trigonal Pd3Zr12Se4S2 in #164 by ML-r2SCAN -> lowest principal unscreened plasma frequency 1.56 eV
orthorhombic Au2GaZn3HfLa4 in #71 by ML-r2SCAN -> stiffness coefficient c11 96 GPa